ML-r²SCAN predicts that cubic BC3ClCsF9 (space group P213, no. 198) has an energy offset of the second conduction band from the first of 0.00 eV.

ML-DFT-LDA gives monoclinic Bi3Po6Te (space group P21/m, no. 11) a magnetic moment per atom of 0.000 μ_B/atom.

ML-r²SCAN predicts that monoclinic Co6Ge2PtSi6 (space group P21/m, no. 11) has a maximum ρλ over the transport axes of 66 ×10⁻¹⁶ Ω m².

ML-r²SCAN+rVV10 predicts that Y2GeO5 (20-1) deposited on BaMg2Bi2 (0001) has an interface dipole of -0.79 eV.